rhombohedral PaScHg₂Se₆ (R3, rhombohedral) by ML-r²SCAN+rVV10 => effective mass of electrons 5.7 m0
orthorhombic Hf₄UN₆ (Cmcm, orthorhombic) by ML-r²SCAN => average linear thermal expansivity at T = 300 K 6.2 ppm/°C
TaPd5Al4 (P4/mmm), (110) surface by ML-r²SCAN => E_ads(N) from r2SCAN -1.71 eV
Ti₁₉.₃Te₁₄O₆₆.₇ glass by ML-r²SCAN+rVV10 (remark: a learned potential made the glass) => material density 4.65 g/cc
monoclinic As₂Se₃(010) deposited on tetragonal BaTiO₃(100) by ML-r²SCAN+rVV10 with HSE06 band edges => valence band offset (As₂Se₃ relative to BaTiO₃) 1.28 eV
monoclinic Ir₃In₆BeY₂O₁₉(100) surface (C2/m, monoclinic) by ML-r²SCAN => surface energy σ 1.22 J/m^2
ZrPtCd2 (Fm-3m), (111) surface by ML-r²SCAN => surface energy σ 1.10 J/m^2
cubic InP(110)/trigonal AlAsO₄(011̄2) interface by ML-r²SCAN+rVV10 (remark: this method failed a lab check) => interface separation energy 0.93 J/m^2
cubic InSc₄Y₃O₁₂(110) surface (Pm3̄m, cubic) by an ML model of the study of adsorption in HSE06 (starting from r²SCAN+rVV10's structures) => CO adsorption energy (HSE06) -0.90 eV
monolayer WS2 on Ru(11-20) by ML-r²SCAN+rVV10 => work of separation without relaxation 1.78 J/m^2
hexagonal SrGeSi₃O₉ (P6̄c2, hexagonal) by ML-GW (G₀W₀@r²SCAN) => estimated bandgap 7.49 eV
cubic GaHf₂Ge₃ (F4̄3m, cubic) by ML-r²SCAN => estimated bandgap 0.00 eV
F-43m GaSb(100) on I-42d CuInS2(110) by ML-r²SCAN+rVV10 with HSE06 band edges => valence band offset (GaSb relative to CuInS₂) 0.90 eV
tetragonal Al₂LiSbP₂S₂ (P4̄m2, tetragonal) by ML-r²SCAN => effective mass of electrons 0.36 m0
V2Cd6BrCl3F8 (C2/m) by ML-r²SCAN+rVV10 => effective mass of holes 8.5 m0
Cd₂SeTe(110) with an YGa overlayer by ML-r²SCAN with HSE06 band edges (remark: this method failed a lab check) => Ec − EF at the interface -0.39 eV
GeSiSbSe glass (atomic ratio Ge:Si:Sb:Se = 6:22:17:55) by ML-r²SCAN+rVV10 (remark: a learned potential made the glass) => Young's modulus E 17.6 GPa
Ru(0001)/rutile-structured SiO₂(100) by ML-r²SCAN+rVV10 (remark: this method failed a lab check) => work of interfacial separation per unit area 0.52 J/m^2
orthorhombic CaSrO₂ (Pnma, orthorhombic), migration of the strontium interstitial, ion charge: 2, path: the easiest by ML-HSE06 on a learned potential's paths => Em 0.52 eV
YNi2Co (R-3m) by ML-r²SCAN (remark: without LO-TO splitting) => highest Γ-point phonon frequency 302 cm-1
monoclinic HfEr₂S₅(100) surface (C2/m, monoclinic) by ML-r²SCAN (remark: 4f levels left out) => ionization potential (IP) 6.34 eV
Sn₂₁.₁Ga₁₀.₇Zr₂.₁Zn₁.₈O₆₄.₃ glass by ML-r²SCAN (remark: a learned potential made the glass) => ε(0) 14.2
rhombohedral Ga₂O₃(101̄1) with a hexagonal NbB₂(101̄1) overlayer by ML-r²SCAN+rVV10 with HSE06 band edges (remark: this method failed a lab check) => Ec − EF at the interface 0.75 eV
Ba2ZrSi3 (P-62m), neutral Ba vacancy, Ba-rich by ML-r²SCAN => formation energy 2.18 eV